Surrogate-model predictions

{"formula": "monoclinic Ga₂O₃", "sg": "C2/m, no. 12", "case": "Nᵢ migration, β-phase, net charge +5", "xc": "surrogate hybrid DFT (HSE06)", "migration barrier [eV]": 1.64}
{"formula": "cubic Ge", "sg": "Fd3̄m, no. 227", "case": "vacancy-assisted diffusion of substitutional Se on Ge sites, diamond-cubic, singly positive", "xc": "estimated DFT (r2SCAN)", "migration barrier [eV]": 1.38}
{"formula": "cubic ZnTe", "sg": "F4̄3m, no. 216", "case": "vacancy-assisted diffusion of substitutional Si on Zn sites, zinc-blende, net charge 0", "xc": "estimated DFT (r2SCAN)", "migration barrier [eV]": 1.92}
{"formula": "hexagonal BeO", "sg": "P6₃mc, no. 186", "case": "Pdᵢ migration, wurtzite, singly positive", "xc": "ML-DFT (r2SCAN)", "migration barrier [eV]": 0.77}
{"formula": "cubic BN", "sg": "F4̄3m, no. 216", "case": "Srᵢ migration, zinc-blende, doubly positive", "xc": "estimated DFT (r2SCAN)", "migration barrier [eV]": 2.16}
{"formula": "tetragonal ZrSiO₄", "sg": "I4₁/amd, no. 141", "case": "Geᵢ migration, zircon-type, net charge +4", "xc": "ML-predicted DFT (r2SCAN)", "migration barrier [eV]": 1.08}
{"formula": "hexagonal GaN", "sg": "P6₃mc, no. 186", "case": "Sᵢ migration, wurtzite, doubly positive", "xc": "estimated DFT (r2SCAN)", "migration barrier [eV]": 1.32}
{"formula": "cubic AlAs", "sg": "F4̄3m, no. 216", "case": "vacancy-assisted diffusion of substitutional N on As sites, zinc-blende, singly negative", "xc": "ML-hybrid DFT (HSE06)", "migration barrier [eV]": 2.98}
{"formula": "trigonal La₂O₃", "sg": "P3̄m1, no. 164", "case": "vacancy-assisted diffusion of substitutional Cu on La sites, hexagonal, net charge -4", "xc": "ML-DFT (r2SCAN)", "migration barrier [eV]": 1.66}
{"formula": "trigonal GeO₂", "sg": "P3₁21, no. 152", "case": "Wᵢ migration, α-quartz, net charge 0", "xc": "ML-DFT (r2SCAN)", "migration barrier [eV]": 1.85}
{"formula": "orthorhombic HfO₂", "sg": "Pca2₁, no. 29", "case": "Nᵢ migration, polar orthorhombic, singly negative", "xc": "ML-predicted hybrid DFT (HSE06)", "migration barrier [eV]": 1.11}
{"formula": "Al2O3", "sg": "C2/m", "case": "F migration by the interstitial mechanism, θ-phase, charge +1", "xc": "ML-predicted DFT (r2SCAN)", "migration barrier [eV]": 1.31}
{"formula": "hexagonal ZnO", "sg": "P6₃mc, no. 186", "case": "Nᵢ migration, wurtzite, triply positive", "xc": "ML-estimated DFT (r2SCAN)", "migration barrier [eV]": 1.46}
{"formula": "cubic SiGe", "sg": "F4̄3m, no. 216", "case": "Luᵢ migration, ordered zinc-blende, singly positive", "xc": "ML-estimated DFT (r2SCAN)", "migration barrier [eV]": 1.82}
{"formula": "cubic MgO", "sg": "Fm3̄m, no. 225", "case": "vacancy-assisted diffusion of substitutional Sn on Mg sites, rock-salt, doubly negative", "xc": "estimated DFT (r2SCAN)", "migration barrier [eV]": 2.38}
{"formula": "tetragonal SrTiO₃", "sg": "I4/mcm, no. 140", "case": "vacancy-assisted diffusion of substitutional I on O sites, tetragonal, triply positive", "xc": "estimated DFT (r2SCAN)", "migration barrier [eV]": 1.19}
{"formula": "cubic In₂O₃", "sg": "Ia3̄, no. 206", "case": "Cᵢ migration, bixbyite, doubly positive", "xc": "ML-estimated DFT (r2SCAN)", "migration barrier [eV]": 1.55}
{"formula": "cubic C", "sg": "Fd3̄m, no. 227", "case": "vacancy-assisted diffusion of substitutional Li on C sites, diamond-cubic, singly positive", "xc": "surrogate DFT (r2SCAN)", "migration barrier [eV]": 6.59}
{"formula": "cubic GaAs", "sg": "F4̄3m, no. 216", "case": "Sᵢ migration, zinc-blende, singly positive", "xc": "ML-DFT (r2SCAN)", "migration barrier [eV]": 1.14}
{"formula": "cubic Y₂O₃", "sg": "Ia3̄, no. 206", "case": "Bᵢ migration, bixbyite, triply positive", "xc": "ML-predicted DFT (r2SCAN)", "migration barrier [eV]": 2.05}
{"formula": "cubic GaSb", "sg": "F4̄3m, no. 216", "case": "Pdᵢ migration, zinc-blende, net charge 0", "xc": "estimated hybrid DFT (HSE06)", "migration barrier [eV]": 0.28}
{"formula": "monoclinic HfZrO₄", "sg": "Pc, no. 7", "case": "Baᵢ migration, ordered ferroelectric, doubly positive", "xc": "ML-estimated hybrid DFT (HSE06)", "migration barrier [eV]": 2.02}
{"formula": "W", "sg": "Im-3m", "case": "K migration by the vacancy mechanism, bcc, on W's site, paired with a vacancy of W", "xc": "ML-estimated DFT (r2SCAN)", "migration barrier [eV]": 2.22}
{"formula": "cubic ZnS", "sg": "F4̄3m, no. 216", "case": "Wᵢ migration, zinc-blende, net charge 0", "xc": "ML-predicted DFT (r2SCAN)", "migration barrier [eV]": 1.16}
{"formula": "Cu2O", "sg": "Pn-3m", "case": "Pt migration by the interstitial mechanism, cuprite, charge +2", "xc": "ML-DFT (r2SCAN)", "migration barrier [eV]": 1}
{"formula": "orthorhombic YF₃", "sg": "Pnma, no. 62", "case": "Pdᵢ migration, orthorhombic, net charge 0", "xc": "surrogate DFT (r2SCAN)", "migration barrier [eV]": 0.72}
{"formula": "cubic GaP", "sg": "F4̄3m, no. 216", "case": "Cᵢ migration, zinc-blende, doubly negative", "xc": "ML-estimated DFT (r2SCAN)", "migration barrier [eV]": 1.14}
{"formula": "hexagonal Si₃N₄", "sg": "P6₃/m, no. 176", "case": "Scᵢ migration, β-phase, singly positive", "xc": "estimated DFT (r2SCAN)", "migration barrier [eV]": 0.35}
{"formula": "trigonal SiO₂", "sg": "P3₂21, no. 154", "case": "Cᵢ migration, α-quartz, doubly negative", "xc": "ML-predicted DFT (r2SCAN)", "migration barrier [eV]": 2.06}
{"formula": "AlN", "sg": "P63mc", "case": "Hf migration by the interstitial mechanism, wurtzite, charge +2", "xc": "estimated DFT (r2SCAN)", "migration barrier [eV]": 1.89}
{"formula": "cubic Y₃Al₅O₁₂", "sg": "Ia3̄d, no. 230", "case": "Cᵢ migration, garnet, doubly negative", "xc": "ML-predicted DFT (r2SCAN)", "migration barrier [eV]": 1.3}
{"formula": "tetragonal HfSiO₄", "sg": "I4₁/amd, no. 141", "case": "Arᵢ migration, zircon-type, net charge 0", "xc": "ML-DFT (r2SCAN)", "migration barrier [eV]": 0.19}